crystal  symmetry  method  R(650 nm) [%]
Dy6Ni2Si  Immm  ML-r²SCAN  55
MgIn2  Cmmm  ML-r²SCAN  90
LaZr3  Pmmn  ML-r²SCAN  64
Bi2SbTe5  P4/mmm  ML-r2SCAN+rVV10  77
NdRh2N2  I4/mmm  ML-r²SCAN  53
Li4SnBi  F-43m  ML-r²SCAN  33
Ni3IrTi2  Pmc21  ML-r²SCAN  56
W10Ge3Si3  P-62m  ML-r²SCAN  56
SrInBN  P4/nmm  ML-r²SCAN  65
NbZn2Si2  P4/mbm  ML-r²SCAN  52
Ti3WN4  Pm-3m  ML-r²SCAN  91
Fe7CaN2  Fm-3m  ML-r²SCAN  49
Zr3Ru5Si2  P4/mbm  ML-r²SCAN  53
Ba2ZnMg5  Cmcm  ML-r²SCAN  69
ZrNb3Ga2N2  P3m1  ML-r²SCAN  52
Lu5Ni4Mg  P4/mmm  ML-r²SCAN  48